These calculated values have been blurred a little, so none is exact

monoclinic HfO2 [P21/c], In at a site normally held by Hf immediately neighbouring Sn occupying one Hf site | approximate HSE06 | binding energy (attraction positive) for In_Hf(-1) + Sn_Hf(0) → In_Hf–Sn_Hf(-1) -0.08 eV